Properties predicted by machine learning for real and hypothetical materials (not first-principles results).

With ML-DFT-r2SCAN, we obtain for Ag7Pd7Sn (space group I-42m, No. 121) a bulk modulus B of 135 GPa.
Calculations on triclinic HfZrO4(110) [baddeleyite (110)] covered by palmierite-type Ba3P2O8(01-15) with ML-r2SCAN+rVV10 with HSE06 band edges yield a valence-band edge of the film above that of the substrate of -0.77 eV.
With ML-r2SCAN+rVV10, without spin-orbit coupling, averaged at 300 K, over all directions, we obtain for NiRb2Se3 (space group Pnma, No. 62) an avg. mh* of 3.7 m0.
Calculations on Fe2La (space group I41/amd, No. 141) with ML-DFT-r2SCAN yield a Drude plasma frequency of 2.54 eV.
With ML-r2SCAN+rVV10, we obtain for cubic ScAs(100) on top of MgB(111) (Cmcm), lattice match 3 (remark: this method failed a lab check) an interfacial work of separation of 1.29 J m-2.
Calculations on the point defect C_O in CaO5Te2 (space group P21/c, No. 14) with ML-DFT-HSE06 (remark: further charges may be stable) yield an ε(0/+1) − Ev of 2.76 eV.
Calculations on cubic HfRu(110) on top of stannite-type Ag2ZnSnS4(103) with ML-r2SCAN+rVV10 with HSE06 band edges (remark: this method failed a lab check) yield an n-type Schottky barrier height of 0.33 eV.
With ML-DFT-r2SCAN, we obtain for C22H44N2O4 (space group P-1, No. 2) a high-frequency relative permittivity of 2.40.
Calculations on Ca3Ga3In2 (space group Cmcm, No. 63) with ML-DFT-r2SCAN yield an E_form of -0.55 eV atom⁻¹.
Calculations on Ni0.53Nb0.1Zr0.1Ge0.27 glass with ML-DFT-r2SCAN (remark: a learned potential made the glass) yield a per-atom formation energy of -0.34 eV atom⁻¹.
Calculations on IrPb4Pt3 (space group P21/m, No. 11) with ML-DFT-r2SCAN yield a Drude plasma frequency of 4.40 eV.
With ML-r2SCAN+rVV10, we obtain for amorphous Ga54Zn17Al17In12 oxide (remark: a learned potential made the glass) a per-atom formation energy of -2.12 eV atom⁻¹.
Calculations on Co(0001) on Si3N4(10−10) (α-silicon nitride structure) with ML-r2SCAN+rVV10 (remark: this method failed a lab check) yield an interfacial work of separation of 2.51 J m-2.
Calculations on the point defect v_O× in Al2As3K3O12 (space group Pna21, No. 33) (O-rich regime) with ML-DFT-r2SCAN yield a ΔEf of 2.31 eV.
Calculations on Al0.375Ga0.625P0.0625Sb0.9375/AlAs0.125Sb0.875 on InAs(001) with ML-HSE06+SOC (remark: this method failed a lab check) yield a conduction-band edge of the second layer above that of the first layer of 0.09 eV.
With ML-r2SCANh, we obtain for B2H3NO3 (space group Pmm2, No. 25) an E_form of -1.60 eV atom⁻¹.
With ML-r2SCAN and r2SCAN+rVV10, we obtain for ordered BaCaZnSbAs0.5P0.5 (space group P-4, No. 81) a static dielectric constant κ of 19.0.
Calculations on non-crystalline AlZrHfSiOx (Al:Zr:Hf:Si = 49:23:20:8) with ML-r2SCAN+rVV10 (remark: a learned potential made the glass) yield a per-atom formation energy of -3.41 eV atom⁻¹.
With an ML model of the study of a defect (r2SCAN, against HSE06's band edges), we obtain for the point defect Ce_Sc in Gd10Lu3O24Sc3 (space group R-3, No. 148) (remark: further charges may be stable) a defect formation enthalpy at mid-gap EF under the growth conditions most favourable to the defect of -0.18 eV.
Calculations on an Ag3Al8CsCu4Te16(110) slab (space group I-4, No. 82) with ML-DFT-r2SCAN yield a specific surface energy of 0.33 J m-2.
With ML-DFT-HSE06, we obtain for amorphous Sr0.44Si0.34Mg0.22O1.34 (remark: a learned potential made the glass) a predicted band gap Eg including band-tail states of 5.08 eV.
With ML-DFT-r2SCAN, we obtain for Ti3Ni on top of amorphous SiO2 (remark: a learned potential made the glass) an unrelaxed work of adhesion of 3.00 J m-2.
Calculations on amorphous Si0.46In0.28Zn0.26O1.6 with ML-r2SCAN+rVV10 (remark: a learned potential made the glass) yield a Young modulus of 82 GPa.
With ML-r2SCAN+rVV10 with HSE06 band edges, we obtain for B1 NdTe(100) on top of orthorhombic MgSiN2(010) (remark: this method failed a lab check; 4f levels left out) an n-type Schottky barrier height of 2.47 eV.
Calculations on Ge2La3Ni (space group Pnma, No. 62) with ML-DFT-r2SCAN yield a room-temperature resistivity of 257 uOhm cm.
With ML-DFT-r2SCAN, we obtain for an Al3Sn2(011) slab (space group Pmma, No. 51) a specific surface energy of 0.63 J m-2.
With ML-r2SCAN+rVV10 with HSE06 band edges, we obtain for tetragonal SnO2(100) covered by orthorhombic PtO2(100) a valence-band edge of the film above that of the substrate of 1.23 eV.
With ML-DD-RSH-CAM, we obtain for the point defect v_Te in AgCaTe3Y (space group Cmcm, No. 63) (remark: further charges may be stable) an ε(0/+1) − Ev of 0.68 eV.
With ML-DFT-r2SCAN, we obtain for AcK3O6Sb2 (space group P-3m1, No. 164) (remark: without LO-TO splitting) a highest phonon wavenumber at q = 0 (without LO–TO splitting) of 754 cm-1.
Calculations on the CdS0.8125Se0.1875/Al0.125Ga0.875As0.875P0.125 heterojunction on a (001) GaAs substrate with ML-HSE06+SOC (remark: this method failed a lab check) yield a conduction-band edge of the second layer above that of the first layer of 0.77 eV.
With ML-r2SCAN+rVV10, we obtain for Cu(111) deposited on BaO(110) (rock salt structure) (remark: this method failed a lab check) an interfacial work of separation of 1.04 J m-2.
Calculations on Zr5Mn6Al (space group Immm) with ML-DFT-r2SCAN yield a Drude plasma frequency of 3.00 eV.